Estimates from a network trained on simulations (not simulated directly):

ML-r2SCAN+U gives RbCrSb2O7 (P2/c) a zero-point energy (ZPE) of 70.1 meV/atom.
ML-r2SCAN+rVV10 predicts that In2 Se5 (Cc) has a zero-point energy (ZPE) of 24.4 meV/atom.
ML-r2SCAN+U gives O7 Sb2 Sn1 (P21/c) a zero-point energy (ZPE) of 75 meV/atom.
ML-r2SCAN+rVV10 gives Br4 Ca1 Li2 (I4/mmm) a zero-point energy (ZPE) of 27.1 meV/atom.
ML-r2SCAN gives Be2 La1 O6 Ta1 (Pc) a zero-point energy (ZPE) of 81 meV/atom.
ML-r2SCAN+U predicts that Au2 Mn2 O5 (P-3m1) has a zero-point energy (ZPE) of 62.9 meV/atom.
ML-r2SCAN+U predicts that Ge2 K1 Mg4 Mn1 Ni1 O11 (P3) has a zero-point energy (ZPE) of 71.0 meV/atom.
ML-r2SCAN predicts that gallium phosphate (Cmcm) has a zero-point energy (ZPE) of 95 meV/atom.
ML-r2SCAN predicts that O9 Sc1 Ta3 (Pnma) has a zero-point energy (ZPE) of 70.5 meV/atom.
ML-r2SCAN predicts that S16 Si3 Sn3 (R-3) has a zero-point energy (ZPE) of 46.6 meV/atom.
ML-r2SCAN predicts that B1 Mg1 (P63/mmc) has a zero-point energy (ZPE) of 77 meV/atom.
ML-r2SCAN+U gives Ca2 Mn1 O6 Te1 (P21/c) a zero-point energy (ZPE) of 63.1 meV/atom.